Machine-learning estimates, not calculations

surrogate r²SCAN+rVV10 predicts that Mo2C(010) on a TiB2(0001) substrate has a work of separation W_sep of 5.4 J/m^2.
surrogate r²SCAN+rVV10 predicts that ThIr5(10-10) on a Zr(10-10) substrate has a work of separation W_sep of 6 J/m^2.
surrogate r²SCAN+rVV10 predicts that TaIrTe4(001) on a LaH2(110) substrate has a work of separation W_sep of 0.9 J/m^2.
surrogate r²SCAN+rVV10 predicts that TaN(11-20) [P-62m] on a BiOBr(001) substrate (remark: this method failed a lab check: work of separation) has a work of separation W_sep of 0.2 J/m^2.